ML-r2SCAN gives ThPd2 in I4/mmm an average linear thermal expansivity at T = 300 K of 11.1 ppm/°C.
ML-r2SCAN, quasi-harmonic to first order gives Dy6AlW4N15 in Pm a mean linear thermal expansion coefficient at 300 K from r2SCAN of 5.5 ppm/°C.
ML-r2SCAN, quasi-harmonic to first order predicts that Ti4Ta2N5 in C2/m has a mean linear thermal expansion coefficient at 300 K from r2SCAN of 6.3 ppm/°C.
ML-r2SCAN, quasi-harmonic to first order predicts that PaCN in F-43m has a mean linear thermal expansion coefficient at 300 K from r2SCAN of 6.5 ppm/°C.
ML-r2SCAN, quasi-harmonic to first order gives Sr2FeIrO6 in P-1 a mean linear thermal expansion coefficient at 300 K from r2SCAN of 8.8 ppm/°C.
ML-r2SCAN, quasi-harmonic to first order gives TiGe in Fm-3m a mean linear thermal expansion coefficient at 300 K from r2SCAN of 9.9 ppm/°C.
ML-r2SCAN, quasi-harmonic to first order gives HfTi3O8 in Pm-3m a mean linear thermal expansion coefficient at 300 K from r2SCAN of 9.4 ppm/°C.
ML-r2SCAN gives Zn7PdW24 in Fm-3m an average linear thermal expansivity at T = 300 K of 6.0 ppm/°C.
ML-r2SCAN+rVV10 gives PtS in P3 an average linear thermal expansivity at T = 300 K of 5.6 ppm/°C.
ML-r2SCAN predicts that Rh2AlSi2 in P-3m1 has an average linear thermal expansivity at T = 300 K of 9.1 ppm/°C.
ML-r2SCAN, quasi-harmonic to first order predicts that BaCa2ZnS4 in Cmcm has a mean linear thermal expansion coefficient at 300 K from r2SCAN of 14.3 ppm/°C.
ML-r2SCAN+rVV10, quasi-harmonic to first order predicts that CaZn2Te3 in Cc has a mean linear thermal expansion coefficient at 300 K from r2SCAN of 6.9 ppm/°C.